Surrogate-model predictions

At the ML-predicted r²SCAN+rVV10 level, a film of RbBr(110) on RuSb2(101) shows an interfacial work of separation of 0.37 J m-2.
According to ML-predicted r²SCAN+rVV10, a film of NbIr(101) on cubic HfO2(111) (remark: this method failed a lab check: work of separation) has an interfacial work of separation of 1.62 J m-2.